Values estimated by a neural network for known or invented materials.

Calculations on glassy Hf-Ca-Si-O (cation ratio Hf:Ca:Si = 47:27:26) with ML-r²SCAN (remark: a learned potential made the glass) yield a static dielectric constant of 12.6.
Calculations on glassy As-Se-La (18 at.% Se and 16 at.% La, balance As) with ML-r²SCAN (remark: a learned potential made the glass) yield a static dielectric constant of 19.8.
With ML-r²SCAN, we obtain for glassy Te-Ge-Se (26 at.% Ge and 16 at.% Se, balance Te) (remark: a learned potential made the glass) a static dielectric constant of 21.3.
With ML-r²SCAN, we obtain for glassy Si0.361B0.403N0.236:H (28 at.% H, ρ = 1.845 g/cm³) (remark: a learned potential made the glass) a static dielectric constant of 8.5.
With ML-r²SCAN, we obtain for glassy H-Si-Ir (33 at.% Si and 7 at.% Ir, balance H, ρ = 2.176 g/cm³) (remark: a learned potential made the glass) a static dielectric constant of 9.7.
With ML-r²SCAN, we obtain for amorphous Al72Mo19Y9 oxide (remark: a learned potential made the glass) a static dielectric constant of 11.1.
Calculations on glassy C-Nb-Si (22 at.% Nb and 14 at.% Si, balance C, ρ = 2.455 g/cm³) with ML-r²SCAN (remark: a learned potential made the glass) yield a static dielectric constant of 16.9.
Calculations on glassy Si-Sr-Al-O (cation ratio Si:Sr:Al = 56:32:12) with ML-r²SCAN (remark: a learned potential made the glass) yield a static dielectric constant of 7.6.
With ML-r²SCAN, we obtain for amorphous Ni33W30Al29Zr8 oxide (remark: a learned potential made the glass) a static dielectric constant of 10.5.
With ML-r²SCAN, we obtain for glassy La37.2Al2.9Si1.7O47.8N10.5 (remark: a learned potential made the glass) a static dielectric constant of 26.6.
With ML-r²SCAN, we obtain for glassy Si28.2La8.9O49N13.8 (remark: a learned potential made the glass) a static dielectric constant of 9.8.
With ML-r²SCAN, we obtain for amorphous Si50N39C11 at 2.466 g/cm³ (remark: a learned potential made the glass) a static dielectric constant of 9.6.
Calculations on glassy Se-Ge-Sb (22 at.% Ge and 7 at.% Sb, balance Se) with ML-r²SCAN (remark: a learned potential made the glass) yield a static dielectric constant of 9.6.
Calculations on glassy Si-B-Al-Zr-O (cation ratio Si:B:Al:Zr = 46:19:18:17) with ML-r²SCAN (remark: a learned potential made the glass) yield a static dielectric constant of 6.11.
Calculations on amorphous Ge27Se61As12 with ML-r²SCAN (remark: a learned potential made the glass) yield a static dielectric constant of 8.9.
With ML-r²SCAN, we obtain for glassy Si18.8Al12.4Y6.4O56.2N6.2 (remark: a learned potential made the glass) a static dielectric constant of 8.0.
With ML-r²SCAN, we obtain for glassy Hf12.9Al12.1Si9.7Sr5.6O41.9N17.9 (remark: a learned potential made the glass) a static dielectric constant of 12.4.
Calculations on glassy Al35.3Mg8.3O46.8N9.6 with ML-r²SCAN (remark: a learned potential made the glass) yield a static dielectric constant of 9.0.
With ML-r²SCAN, we obtain for amorphous Fe56Si44 oxide (remark: a learned potential made the glass) a static dielectric constant of 7.7.
Calculations on glassy Se-Sb-As-Te (32 at.% Sb, 15 at.% As and 5 at.% Te, balance Se) with ML-r²SCAN (remark: a learned potential made the glass) yield a static dielectric constant of 25.7.
With ML-r²SCAN, we obtain for glassy Ge-Se-In-Ba (25 at.% Se, 16 at.% In and 9 at.% Ba, balance Ge) (remark: a learned potential made the glass) a static dielectric constant of 24.9.
With ML-r²SCAN, we obtain for amorphous Hf82Si13Al5 oxynitride with 50% N (remark: a learned potential made the glass) a static dielectric constant of 21.6.
Calculations on amorphous B80La20 oxide with ML-r²SCAN (remark: a learned potential made the glass) yield a static dielectric constant of 8.0.
With ML-r²SCAN, we obtain for amorphous P48Zr33La19 oxide (remark: a learned potential made the glass) a static dielectric constant of 12.1.